Machine-learning estimates for known or invented materials (not first-principles results)

Within ML-HSE06 with spin–orbit coupling, the In0.5625Ga0.4375As0.5625P0.4375/Si1−xGex (x = 0.59375) heterojunction grown on Ge(110) (remark: this method failed a lab check) is found to have an electron barrier from the first layer into the second of 0.0 eV. Within ML-r2SCAN+rVV10, tetragonal silver indium sulfide (110) deposited on cubic lanthanum aluminate (110) (remark: this method failed a lab check) is found to have a work of separation of 1.1 J/m².